Estimated by a model fitted to DFT

P6/mmm TaB$_{2}$(10-11)/Fd-3m CoCr$_{2}$O$_{4}$(110) stack by ML-estimated r2SCAN+rVV10 (remark: this method failed a lab check: work of separation) → work of separation 1.84 J/m²